ML-DD-RSH-CAM gives an Al_Mg center in ordered Mg0.75Hg0.25Te [No. 215] (remark: further charges may be stable) a donor level (+/0) above Ev of 2.46 eV.

ML-DD-RSH-CAM gives a H_i center in Pt2ZnS4 [No. 10] (remark: further charges may be stable) a donor level (+/0) above Ev of 1.11 eV.